A fitted model's guesses for possibly hypothetical materials.

## SnIn₃AlSO₁₁ (space group P3)
ML-DFT (r2SCAN) results
refr. index: 1.97

## Ag₃SbTe₃ (space group R3c)
ML-DFT (r2SCAN) results
refr. index: 3.91

## V₃YO₉ (space group Cc)
ML-DFT (r2SCAN) results
refr. index: 1.85

## cubic ZrMgF₆
ML-hybrid DFT (HSE06) results
refr. index: 1.372

## Cd3O2S (space group Cc)
ML-r2SCAN, of the electrons alone, at long wavelengths results
refr. index: 2.55

## YZnGaSe3 (space group Cmcm)
ML-hybrid DFT (HSE06) results
refr. index: 2.73

## Mo₄AlS₈ (space group R3)
ML-hybrid DFT (HSE06) results
refr. index: 3.23

## SnScLaBa₄O₁₂ (space group P1)
ML-r2SCAN, of the electrons alone, at long wavelengths results
refr. index: 2.03

## Zn₇CdMg₂₄S₃₂ (space group P4̄3m)
ML-hybrid DFT (HSE06) results
refr. index: 2.01

## HfCaF₆ (space group Fm3̄m)
ML-hybrid DFT (HSE06) results
refr. index: 1.360

## InHf₂YBa₂Se₁₀ (space group P2₁)
ML-r2SCAN and r2SCAN+rVV10 results
refr. index: 2.75

## AcTeF (space group P6₃/mmc)
ML-hybrid DFT (HSE06) results
refr. index: 2.40

## VTaF₆ (space group Fm3̄m)
ML-hybrid DFT (HSE06) results
refr. index: 1.505

## BeIBr (space group Ima2)
ML-hybrid DFT (HSE06) results
refr. index: 1.81

## Nb₂Ca₇SrO₁₃ (space group Cm)
ML-r2SCANh, of the electrons alone, at long wavelengths results
refr. index: 1.89

## Ta2VN5 (space group P-1)
ML-hybrid DFT (HSE06) results
refr. index: 3.08

## ZrScLaSrO₆ (space group Pmc2₁)
ML-r2SCAN, of the electrons alone, at long wavelengths results
refr. index: 2.10

## SnMnZn₂O₆ (space group R3)
ML-r2SCAN+U and HSE06 results
refr. index: 2.28

## HgCdFr₄Ge₂Te₈ (space group R3̄)
ML-r2SCAN, of the electrons alone, at long wavelengths results
refr. index: 2.57

## LuO₂H (space group P2₁/m)
ML-DFT (r2SCAN) results
refr. index: 1.89

## CoSrSi₂O₆ (space group C2/c)
ML-hybrid DFT (HSE06) results
refr. index: 1.75

## KCoNiF6 (space group Pnma)
ML-hybrid DFT (HSE06) results
refr. index: 1.557

## C₁₃H₁₀N₄ (space group Cc)
ML-DFT (r2SCAN) results
refr. index: 1.82

## AlSbO₃ (space group P1̄)
ML-DFT (r2SCAN) results
refr. index: 1.96